Machine-learning estimates, not calculations

Sc3InN(110)/indium(101) by estimated r2SCAN+rVV10 → W_sep 1.85 J m-2
thorium monoselenide (100)/LuNiSb(110) by estimated r2SCAN+rVV10 (remark: this method failed a lab check: work of separation) → W_sep 1.72 J m-2
SrPd2(111)/VTc(111) by estimated r2SCAN+rVV10 → W_sep 2.5 J m-2
Imma Ca3GeO(121) on Pnma Ca3SiO(001) by estimated r2SCAN+rVV10 → W_sep 2.04 J m-2
platinum tetrafluoride (110)/argon(111) by estimated r2SCAN+rVV10 → W_sep 0.13 J m-2
Fd-3m LaNi2(100) on P63/mmc Ti(0001) by estimated r2SCAN+rVV10 → W_sep 3.62 J m-2
ditungsten carbide (010)/barium disilicate (100) by estimated r2SCAN+rVV10 (remark: this method failed a lab check: work of separation) → W_sep 0.65 J m-2
NaHoS2(10-14)/tellurium dioxide (110) by estimated r2SCAN+rVV10 → W_sep 0.69 J m-2
praseodymium scandate (100)/CdZnTe2(100) [zincblende (110)] by estimated r2SCAN+rVV10 → W_sep 0.56 J m-2
TiAl(101) on BaO(110) (rock salt structure) by estimated r2SCAN+rVV10 (remark: this method failed a lab check: a work of adhesion's change between two substrates) → W_sep 1.52 J m-2
hafnium(0001)/lanthanum oxyfluoride (001) by estimated r2SCAN+rVV10 (remark: this method failed a lab check: work of separation) → W_sep 1.61 J m-2
Co2FeSi(100)/Gd3BiO3(100) by estimated r2SCAN+rVV10 (remark: this method failed a lab check: work of separation) → W_sep 2.23 J m-2
iridium(100)/KLaTe2(01-12) by estimated r2SCAN+rVV10 (remark: this method failed a lab check: work of separation) → W_sep 2.24 J m-2
Cmce Bi2TeO6(010) on Fd-3m C(110) by estimated r2SCAN+rVV10 → W_sep 2.49 J m-2
ScRh3(100)/lead iodide (0001) by estimated r2SCAN+rVV10 (remark: this method failed a lab check: work of separation) → W_sep 1.06 J m-2
P4/mmm FePd(101) on Fm-3m Pt(100) by estimated r2SCAN+rVV10 → W_sep 4.2 J m-2